Task: estimate the ML-r2SCAN+rVV10 with HSE06 band edges result for the cubic NbN(100)/cubic Mg2Ge(110) interface (remark: this method failed a lab check).
Answer: n-SBH 0.17 eV